Surrogate-model predictions

Calculations on vanadium (V, which isn't a vacancy) on Si's site next to vanadium (V, which isn't a vacancy) on Si's site in 4H-SiC (space group P63mc) with surrogate DFT-HSE06 (remark: shallow levels aren't counted) yield a transition level above valence band (+2/+1) of 0.45 eV.

With ML-predicted DFT-HSE06, we obtain for the complex formed by Ga-site Zr and H in an interstitial position in zinc-blende GaAs (space group F-43m) a binding energy (positive if they attract) (Zr_Ga(+1) + H_i(+1) → Zr_Ga–H_i(+2)) of -0.18 eV.